Task: estimate the ML-r2SCAN result for Ni3InPbS2 (R-3m).
Answer: density of states at the Fermi level 0.477 per eV per atom

Task: estimate the ML-r2SCAN+rVV10 result for melt-quenched amorphous Ti0.91Hf0.09O2 (remark: a learned potential made the glass).
Answer: average cation coordination 5.76